CaSr3Sb4S8F4 in P1 / ML-r2SCAN / r2SCAN electronic dielectric constant 6.54